Machine-learning estimates, not calculations

| Compound | Method | Remark | Work of separation [J/m²] |
|---|---|---|---|
| Fm-3m SnF3(100) on Fd-3m ZnFe2O4(100) | surrogate r2SCAN+rVV10 | - | 1.39 |
| P-42<sub>1</sub>m BaSe<sub>3</sub>(001) with an I4<sub>1</sub>/amd MoB(001) overlayer | surrogate r2SCAN+rVV10 | this method failed a lab check: work of separation | 1.81 |
| P63/mcm Hf5Si3(10-10) on Cmc21 Ca3Ti2O7(100) | surrogate r2SCAN+rVV10 | this method failed a lab check: work of separation | 2.08 |
| KAuO2(001)/Rb2PtCl6(111) interface | surrogate r2SCAN+rVV10 | - | 0.4 |
| Pnma FeB(001) with a P6<sub>3</sub>/mmc Cr<sub>2</sub>AlC(0001) overlayer | surrogate r2SCAN+rVV10 | - | 4.84 |
| Ag2BaSnSe4(001)/CaZnF4(001) interface | surrogate r2SCAN+rVV10 | - | 0.48 |
| I4/mmm ZrH<sub>2</sub>(101) with a P4<sub>2</sub>/mnm V<sub>8</sub>N(100) overlayer | surrogate r2SCAN+rVV10 | - | 3.58 |
| P-3m1 MgO<sub>2</sub>H<sub>2</sub>(0001) with a Pm-3m Cu<sub>3</sub>Au(111) overlayer | surrogate r2SCAN+rVV10 | this method failed a lab check: work of separation | 0.46 |
| I4/mcm CuAl<sub>2</sub>(110) with a P4/nmm ZrSiSe(001) overlayer | surrogate r2SCAN+rVV10 | - | 0.6 |
| P6<sub>3</sub>/mmc Zr<sub>2</sub>InN(0001) with an Im-3m Ta(100) overlayer | surrogate r2SCAN+rVV10 | - | 3.56 |
| Pna2<sub>1</sub> ZnCl<sub>2</sub>(110) with a Pbam Ru<sub>5</sub>Si<sub>3</sub>(100) overlayer | surrogate r2SCAN+rVV10 | this method failed a lab check: work of separation | 1.15 |
| Pnma LaBO<sub>3</sub>(101) with a Pm-3m K<sub>3</sub>AuO(100) overlayer | surrogate r2SCAN+rVV10 | - | 0.69 |
| Co(0001)/YVO<sub>4</sub>(110) | surrogate r2SCAN+rVV10 | this method failed a lab check: a work of adhesion's change between two substrates | 1.15 |
| Fd-3m La<sub>2</sub>Sn<sub>2</sub>O<sub>7</sub>(100) with a P2/c ScTaO<sub>4</sub>(110) overlayer | surrogate r2SCAN+rVV10 | - | 1.36 |
| P63/mmc AlTi4N3(0001) on Pnma ZrGe(010) | surrogate r2SCAN+rVV10 | - | 3.74 |
| Pm-3m NbRh3(110) on Pm-3m ScRh3(100) | surrogate r2SCAN+rVV10 | - | 5.16 |